Surrogate-model predictions

## zinc-blende SiGe, first-neighbour pair formed by one In atom in place of a host Ge atom and B at a site normally held by Si, an ordered alloy
ML-HSE06 results
charge-conserving binding energy for B_Si(-1) + In_Ge(-1) → B_Si–In_Ge(-2): -0.28 eV

## θ-Al2O3, Ge_Al substitutional defect and the Ag-on-Al substitution side by side
ML-HSE06 results
binding energy (Fermi level at the valence band's top): -0.27 eV

## zinc-blende AlAs in F-43m, V_Al-V_Al complex
surrogate HSE06 results
complex binding energy, v_Al(-2) + v_Al(-1) → v_Al–v_Al(-3): 0.1 eV

## hafnon, HfSiO4, nearest-neighbor pair of S replacing an O atom and an As_Si substitution
surrogate HSE06 results
remark: shallow levels aren't counted
transition level above valence band (-1/-3): 6.41 eV

## monoclinic HfO2, one C atom in place of a host Hf atom and substitutional F on the O site side by side
ML-HSE06 results
binding energy (positive if they attract) (C_Hf(-4) + F_O(+1) → C_Hf–F_O(-3)): 1.76 eV

## wurtzite ZnO in P63mc, nearest-neighbour configuration of N at a site normally held by O and Sc at a site normally held by Zn
estimated HSE06 results
binding energy (positive if they attract) (N_O(0) + Sc_Zn(+1) → N_O–Sc_Zn(+1)): 0.07 eV

## Cu2O in Pn-3m, 1NN complex of Fe substituting for Cu with the Na_Cu substitutional defect
estimated HSE06 results
binding energy (positive if they attract) (Fe_Cu(+1) + Na_Cu(0) → Fe_Cu–Na_Cu(+1)): 0.27 eV

## Ni in Fm-3m, F migration by the vacancy mechanism, fcc, on Ni's site, paired with a vacancy of Ni
ML-estimated r2SCAN results
migration barrier: 0.98 eV

## bixbyite Y2O3, W on Y moving with a neighbouring V_Y in the 0 charge state
surrogate HSE06 results
migration barrier: 3.32 eV

## silicon, complex of a Be_i interstitial and a Ni_i interstitial
ML-estimated HSE06 results
binding energy of the complex formed via Be_i(0) + Ni_i(0) → Be_i–Ni_i(0): 0.41 eV

## wurtzite GaN in P63mc, Mn on Ga's site next to S on N's site
ML-HSE06 results
remark: shallow levels aren't counted
position of the +1/0 level above the VBM: 1.22 eV

## zinc-blende GaAs in F-43m, nearest-neighbor pair of an extra, interstitial H atom and Br replacing an As atom
ML-estimated HSE06 results
Fermi-level-dependent binding energy at mid-gap: 0.89 eV